1. Tl3Al on amorphous Al2O3 with 4.5 O/nm² between them: ML-DFT-r2SCAN (remark: a learned potential made the glass) work of separation W_sep without relaxation 2.4 J m-2